Predictions of a model fitted to DFT for materials that may not exist:

We ran ML-r2SCAN on the PbSiO3 (112) surface (space group #47) and found that its E_vac − E_VBM is 6.27 eV.
When CsMgGdCl6 (space group #149) is calculated with ML-r²SCAN+rVV10, the m_h is 8.1 m0.